Throughout this document, values are a machine-learned model's estimates of what the named functional would produce, not calculations or measurements. Some random noise has been added.

Density functional theory with ML-HSE puts the pairing energy for neutral pair from neutral constituents (energy released on pairing) for an O atom occupying a Si lattice site paired with an interstitial Pd atom (O<sub>Si</sub>–Pd<sub>i</sub>) in zinc-blende SiGe (alloy with ordered site occupancy) at 1.5 eV.
Property: pair binding energy (neutral pair from neutral constituents, positive if bound); system: Br on As's site next to Ru on B's site in cubic BAs (F-43m); ML-HSE value: 1.2 eV.
The entry for an overlayer of Al(111) on Nb-terminated aluminium diboride-structured NbB2(0001) with Cr at a coverage of 1/3 ML at the buried interface (remark: not checked against measurements) records the ML-r²SCAN relaxed adhesion energy (work per area to split the interface, minimized over which surface keeps the impurity) as 4.0 J/m^2.
System: a Te atom occupying an O lattice site neighboring an As atom occupying an O lattice site in wurtzite ZnO (P6$_3$mc, hexagonal); functional: ML-HSE; binding energy (positive if they attract) (between neutral defects): 0.48 eV.
The table lists the ML-r²SCAN relaxed separation work (lower of the values for leaving the impurity on the film or on the substrate) for La(111) on Hf-terminated aluminium diboride-structured HfB2(0001) with 9.2 N atoms per square nanometre where the two meet (remark: not checked against measurements) as 3.2 J/m^2.
For the Sb–Re complex (Sb_Si–Re_Si) in Si-I, the ML-HSE pair binding energy (energy cost of separating the pair) for neutral pair from neutral constituents is about 1.36 eV.
